# Neural-network predictions for real and hypothetical materials (not simulated directly)

[ML-r²SCAN+rVV10] P4/nmm Ba2OTe(001) on Pnma GeSe(001) (remark: this method failed a lab check): interfacial work of separation = 0.40 J/m2
[ML-r²SCAN+rVV10 with HSE06 band edges] Ru(0001)/1L Sb₂Te₃ contact (remark: this method failed a lab check): n-type SBH = -0.26 eV